These calculated values have been blurred a little, so none is exact.

The short answer is that the approximate r²SCAN+rVV10 unrelaxed work of separation for the CoSi₂(111)–ML Bi₂Se₃ interface is about 0.0 J/m².
The approximate r2SCAN meta-GGA number for the unrelaxed work of separation of the Fe/HfO₂ interface (remark: a learned potential made the glass) is 2.4 J/m².
Based on approximate r²SCAN+rVV10, the unrelaxed work of separation for the Zn(101̄0)–ML ZrSe₂ interface is estimated at 0.4 J/m².
Property: unrelaxed work of separation; system: monolayer MoS2 on Ru(10-10); approximate r²SCAN+rVV10 value: about 1.78 J/m².
For reference, the approximate r2SCAN meta-GGA unrelaxed work of separation for largely disordered Tl3Ta on amorphous HfSiO4 (remark: a learned potential made the glass) is 0.75 J/m².
The unrelaxed work of separation for the ZrSiSe–ML MoS₂ interface, according to approximate r²SCAN+rVV10, is 0.34 J/m².
